Machine-learning estimates, not calculations

HfGe2(001) on a Bi2Te3(0001) substrate | ML-estimated r2SCAN+rVV10 (remark: this method failed a lab check: work of separation) | work of separation (WoS): 0.56 J m-2
CuPd(110) in contact with Zr-terminated ZrB2(0001) | ML-estimated r2SCAN+rVV10 (remark: this method has passed no lab check, and failed one on pairs that react) | interfacial cleavage energy: 4.63 J m-2
TmAu(111) on a PaN(100) substrate | ML-estimated r2SCAN+rVV10 | work of separation (WoS): 2.11 J m-2
P63/mmc Zr(0001) on Imm2 Cu2SnTe3(010) | ML-estimated r2SCAN+rVV10 | work of separation (WoS): 2.3 J m-2
CuAu3(100) on a MgF2(110) substrate | ML-estimated r2SCAN+rVV10 (remark: this method failed a lab check: work of separation) | work of separation (WoS): 0.55 J m-2
PtGe(001) on a HgF2(100) substrate | ML-estimated r2SCAN+rVV10 (remark: this method failed a lab check: work of separation) | work of separation (WoS): 1.77 J m-2
Ti8Se3(001) on a Co2MnGa(110) substrate | ML-estimated r2SCAN+rVV10 | work of separation (WoS): 3.32 J m-2
Pd2B(110) on a PtTe2(0001) substrate | ML-estimated r2SCAN+rVV10 | work of separation (WoS): 1.29 J m-2